These calculated values have been blurred a little, so none is exact

monoclinic HfO2, N substituting for O as a nearest neighbour of F at a site normally held by O / approximate HSE06 / binding energy (positive if they attract) (F_O(+1) + N_O(+2) → F_O–N_O(+3)): -0.06 eV